# Machine-learning estimates for materials that may not exist (not calculations)

YAl₃C₃ (#194) by ML-r2SCAN shifted to the HSE06 gap => Δn(λ → ∞) 0.134
BiLaMnSnF₆ (#1) by ML-r2SCAN+U shifted to the HSE06 gap => Δn(λ → ∞) 0.161
Y₂Zn₃Cd₃S₉ (#1) by ML-r2SCAN shifted to the HSE06 gap + spin-orbit coupling => Δn(λ → ∞) 0.043
LiBeAs (#11) by ML-r2SCAN shifted to the HSE06 gap => Δn(λ → ∞) 0.151
B11H12O2Se2 (P21) by ML-r2SCAN+rVV10 shifted to the HSE06 gap => Δn(λ → ∞) 0.096
Ge₉H₁₃N₅O₅ (#4) by ML-r2SCAN+rVV10 shifted to the HSE06 gap => Δn(λ → ∞) 0.041
GaBN₂ (#76) by ML-r2SCAN shifted to the HSE06 gap => Δn(λ → ∞) 0.075
C22H32CuN12O10 (P-1) by ML-r2SCAN+rVV10 shifted to the HSE06 gap => Δn(λ → ∞) 0.265
In₃Bi₂SbTe₉ (#5) by ML-r2SCAN shifted to the HSE06 gap => Δn(λ → ∞) 0.205
P14H8F2N4 (C2/c) by ML-r2SCAN+rVV10 shifted to the HSE06 gap => Δn(λ → ∞) 0.272
B₃N₃H₃Br₃ (#62) by ML-r2SCAN+rVV10 shifted to the HSE06 gap => Δn(λ → ∞) 0.125
TlSF5 (Cc) by ML-r2SCAN shifted to the HSE06 gap => Δn(λ → ∞) 0.094
Rb₂TbYTe₄ (#5) by ML-r2SCAN+rVV10 shifted to the HSE06 gap => Δn(λ → ∞) 0.153
Li₃MnCoF₇ (#194) by ML-r2SCAN+U shifted to the HSE06 gap => Δn(λ → ∞) 0.0109
As2S3 (P21/m) by ML-r2SCAN+rVV10 shifted to the HSE06 gap => Δn(λ → ∞) 0.76
MgMn₃(P₂O₇)₂ (#14) by ML-r2SCAN+U shifted to the HSE06 gap => Δn(λ → ∞) 0.0135
KSr₂Ta₃O₁₀ (#123) by ML-r2SCAN shifted to the HSE06 gap => Δn(λ → ∞) 0.039
ZrHOI (R3m) by ML-r2SCAN+rVV10 shifted to the HSE06 gap => Δn(λ → ∞) 0.095
RhPBr₂ (#156) by ML-r2SCAN+rVV10 shifted to the HSE06 gap => Δn(λ → ∞) 0.237
Sc₃Tl₃WO₁₂ (#81) by ML-r2SCAN+U shifted to the HSE06 gap => Δn(λ → ∞) 0.056
Ca5(AsO4)3F (P-1) by ML-r2SCAN shifted to the HSE06 gap => Δn(λ → ∞) 0.0150
Mg3GaN3 (P2/m) by ML-r2SCAN shifted to the HSE06 gap => Δn(λ → ∞) 0.095
Ba₅Ti₈Fe₃Mo₄O₃₄ (#2) by ML-r2SCAN+U shifted to the HSE06 gap => Δn(λ → ∞) 0.204
ordered Rb₀.₅Li₁.₅O (#164) by ML-r2SCAN shifted to the HSE06 gap => Δn(λ → ∞) 0.0257